Machine-learning estimates, not calculations

ML-predicted HSE06 predicts that a B–Ge defect pair (BAl–GeAl) in α-Al₂O₃ (R3̄c) (remark: shallow levels aren't counted) has an E_CBM - E(−1/−3) of 0.71 eV. ML-predicted HSE06 predicts that a F–N defect pair (Fᵢ–Nᵢ) in Ge-I has an association energy for Fᵢ′ + Nᵢ• → (Fᵢ-Nᵢ)× (positive = bound) of 1.32 eV. surrogate HSE06 predicts that Pᵢ migration in zinc-blende CdTe (singly negative) has a migration barrier of 0.73 eV. ML-estimated HSE06 gives Ag on Si's site next to O on C's site in 4H-SiC (P63mc) (remark: shallow levels aren't counted) an E(+1/0) - E_VBM of 0.65 eV. ML-predicted r²SCAN gives Biᵢ migration in ordered crystalline InGaZnO₄ (triply positive) a migration barrier of 1.42 eV. ML-estimated HSE06 predicts that a P–Li defect pair (P_N–Liᵢ) in wurtzite AlN (P6₃mc) has an association energy for P_N•• + Liᵢ• → (P_N-Liᵢ)••• (positive = bound) of -0.63 eV. ML-r²SCAN predicts that V_B-mediated Ta_B diffusion in zinc-blende BAs (net charge 0) has a migration barrier of 3.88 eV. estimated HSE06 predicts that an As–Ca defect pair (AsIn–CaIn) in cubic In₂O₃ has an association energy for As_In•• + Ca_In× → (As_In-Ca_In)•• (positive = bound) of 0.72 eV. estimated HSE06 gives In on Hf's site next to a vacancy of O in HfO2 (Pca21) an association energy for In_Hf′ + V_O′′ → (In_Hf-V_O)′′′ (positive = bound) of 0.93 eV. ML-predicted HSE06 gives a F–Ta defect pair (FO–TaTi) in rutile TiO₂ (P4₂/mnm) an association energy for F_O× + Ta_Ti• → (F_O-Ta_Ti)• (positive = bound) of -0.09 eV. surrogate HSE06 gives a Sb–Cu defect pair (Sb_Si–Cuᵢ) in c-Si an association energy for Sb_Si• + Cuᵢ× → (Sb_Si-Cuᵢ)• (positive = bound) of 0 eV. ML-HSE06 gives C on O's site next to a vacancy of Sn in rutile SnO2 (P42/mnm) an association energy for C_O••••• + V_Sn× → (C_O-V_Sn)••••• (positive = bound) of 6.45 eV.